Crystal; Symmetry; Case; Method; Remark; (+1/0) defect level above the top of the valence band [eV]
MoSe4; No. 1; Se-on-Mo antisite; ML-HSE06 hybrid DFT; further charges may be stable; 0.30